Estimated by a model fitted to DFT

{"formula": "film of Sr (001) on BeO (101̄0)", "xc": "ML-predicted r2SCAN+rVV10", "remark": "this method failed a lab check: a work of adhesion's change between two substrates", "work of separation [J/m²]": 0.61}
{"formula": "TiN(001) on ZnO(11−20) (wurtzite structure)", "xc": "ML-predicted r2SCAN+rVV10", "remark": "this method failed a lab check: a work of adhesion's change between two substrates", "work of separation [J/m²]": 1.12}
{"formula": "YRh₂ (100) [Fd3̄m]/BiVO₄ (010) [C2/c]", "xc": "ML-predicted r2SCAN+rVV10", "remark": "this method failed a lab check: work of separation", "work of separation [J/m²]": 2.16}
{"formula": "Ni₃Sn₄ (201̄) [C2/m]/PtSb (101̄1) [P6₃/mmc]", "xc": "ML-predicted r2SCAN+rVV10", "work of separation [J/m²]": 2.35}
{"formula": "Au (100) [Fm3̄m]/KCl (110) [Fm3̄m]", "xc": "ML-predicted r2SCAN+rVV10", "remark": "this method failed a lab check: work of separation", "work of separation [J/m²]": 0.43}
{"formula": "BaMoO₃ (110) [Pm3̄m]/Sr₂In₂O₅ (100) [Ima2]", "xc": "ML-predicted r2SCAN+rVV10", "remark": "this method failed a lab check: work of separation", "work of separation [J/m²]": 2.84}
{"formula": "I4/mcm Fe2B(001) on R-3m Ge4As2Te7(0001)", "xc": "ML-predicted r2SCAN+rVV10", "remark": "this method failed a lab check: work of separation", "work of separation [J/m²]": 1.5}
{"formula": "Ir (111) [Fm3̄m]/PtSi (011) [Pnma]", "xc": "ML-predicted r2SCAN+rVV10", "work of separation [J/m²]": 3.66}
{"formula": "film of Al (001) on Ta₂B (101)", "xc": "ML-predicted r2SCAN+rVV10", "remark": "this method has passed no lab check, and failed one on pairs that react", "work of separation [J/m²]": 4.05}
{"formula": "film of Ni (111) on ZnO (101̄0)", "xc": "ML-predicted r2SCAN+rVV10", "remark": "this method failed a lab check: a work of adhesion's change between two substrates", "work of separation [J/m²]": 1.97}
{"formula": "Mg₂SiO₄ (010) [Pnma]/KNdTe₂ (101̄4) [R3̄m]", "xc": "ML-predicted r2SCAN+rVV10", "work of separation [J/m²]": 1.17}
{"formula": "TbMg (111) [Pm3̄m]/MoSi₂ (001) [I4/mmm]", "xc": "ML-predicted r2SCAN+rVV10", "work of separation [J/m²]": 2.95}
{"formula": "Pm-3m PrHg(110) on Fm-3m InTe(111)", "xc": "ML-predicted r2SCAN+rVV10", "work of separation [J/m²]": 1.56}
{"formula": "SiO₂ (001) [I4̄2d]/ZnP₂ (001) [P4₃2₁2]", "xc": "ML-predicted r2SCAN+rVV10", "work of separation [J/m²]": 1.83}
{"formula": "SmRh (100) [Pm3̄m]/Nb₃Te (110) [Pm3̄n]", "xc": "ML-predicted r2SCAN+rVV10", "work of separation [J/m²]": 4.54}
{"formula": "PdCoO₂ (0001) [R3̄m]/BaAl₂O₄ (0001) [P6₃22]", "xc": "ML-predicted r2SCAN+rVV10", "remark": "this method failed a lab check: work of separation", "work of separation [J/m²]": 2.14}
{"formula": "Ru₂Si (001) [Pnma]/RuAl (100) [Pm3̄m]", "xc": "ML-predicted r2SCAN+rVV10", "work of separation [J/m²]": 5.01}
{"formula": "MoO₃ (100) [Pnma]/SrF₂ (111) [Fm3̄m]", "xc": "ML-predicted r2SCAN+rVV10", "work of separation [J/m²]": 0.25}
{"formula": "film of Sb (0001) on baddeleyite-structured ZrO₂ (1̄11)", "xc": "ML-predicted r2SCAN+rVV10", "remark": "this method failed a lab check: a work of adhesion's change between two substrates", "work of separation [J/m²]": 0.41}
{"formula": "film of CuAu (101) on TiAl-terminated Ti₃AlC (111)", "xc": "ML-predicted r2SCAN+rVV10", "remark": "this method has passed no lab check, and failed one on pairs that react", "work of separation [J/m²]": 3.61}
{"formula": "Fd-3m LaRu2(111) on Pm-3m PrHg(110)", "xc": "ML-predicted r2SCAN+rVV10", "work of separation [J/m²]": 2.37}
{"formula": "Ru₂Si (001) [Pnma]/Ir (100) [Fm3̄m]", "xc": "ML-predicted r2SCAN+rVV10", "work of separation [J/m²]": 5.15}
{"formula": "Cmcm CaAg(010) on Pm-3m Pd3Sn(100)", "xc": "ML-predicted r2SCAN+rVV10", "work of separation [J/m²]": 2.7}
{"formula": "Zr₂Si (001) [I4/mcm]/V₃S (110) [I4̄2m]", "xc": "ML-predicted r2SCAN+rVV10", "work of separation [J/m²]": 3.45}